| crystal | method | remark | Schottky barrier to the conduction band [eV] |
|---|---|---|---|
| RhTe2/6H-SiC(0001) | ML-r2SCAN with HSE06 band edges | this method failed a lab check | 0.9 |
| MoNi4 on CdS(10-10) | ML-r2SCAN with HSE06 band edges | this method failed a lab check | 0.2 |
| Ti2Ga/Cd2SeTe(110) | ML-r2SCAN with HSE06 band edges | this method failed a lab check | -0.4 |
| NbH2/ZnO(10-10) | ML-r2SCAN with HSE06 band edges | this method failed a lab check | 0.0 |
| LaS/SiGe(100) | ML-r2SCAN with HSE06 band edges | this method failed a lab check | 0.8 |
| Pt3Zn/Si(111), with segregated Pd | ML-r2SCAN with HSE06 band edges | this method failed a lab check | 0.7 |
| ScRh/AlSb(110) | ML-r2SCAN with HSE06 band edges | this method failed a lab check | 0.9 |
| HfAl3/InAlP2(110) | ML-r2SCAN with HSE06 band edges | this method failed a lab check | 0.9 |
| Pd2Ge on 3C-SiC(001) | ML-r2SCAN with HSE06 band edges | this method failed a lab check | 0.7 |
| Ti2Cu3/4H-SiC(000-1) | ML-r2SCAN with HSE06 band edges | this method failed a lab check | 1.2 |
| V3Ge/ZnO(0001) | ML-r2SCAN with HSE06 band edges | this method failed a lab check | -0.7 |
| CaBi2 on Si(001), with segregated Ge | ML-r2SCAN with HSE06 band edges | this method failed a lab check | 0.4 |
| YS/InGaP2(001) | ML-r2SCAN with HSE06 band edges | this method failed a lab check | 0.9 |
| Cu2As/c-BN(110) | ML-r2SCAN with HSE06 band edges | this method failed a lab check | 2.7 |
| Mo2S3/AlSb(110) | ML-r2SCAN with HSE06 band edges | this method failed a lab check | 1.1 |
| PtSi/ZnO(0001) | ML-r2SCAN with HSE06 band edges | this method failed a lab check | -0.6 |
| LaRu2/InGaP2(001) | ML-r2SCAN with HSE06 band edges | this method failed a lab check | 0.6 |
| MoIr3/ZnO(10-10) | ML-r2SCAN with HSE06 band edges | this method failed a lab check | 0.1 |
| Sr5Si3/4H-SiC(0001) | ML-r2SCAN with HSE06 band edges | this method failed a lab check | 1.0 |
| Ti2Ga/InGaP2(001) | ML-r2SCAN with HSE06 band edges | this method failed a lab check | 0.7 |
| YH2/Ga2AsP(001) | ML-r2SCAN with HSE06 band edges | this method failed a lab check | 0.7 |
| MgIr2 on 3C-SiC(001) | ML-r2SCAN with HSE06 band edges | this method failed a lab check | 0.6 |
| VB/Ge(110) | ML-r2SCAN with HSE06 band edges | this method failed a lab check | 0.5 |
| MgIn/N-terminated diamond(100) | ML-r2SCAN with HSE06 band edges | this method failed a lab check | 3.5 |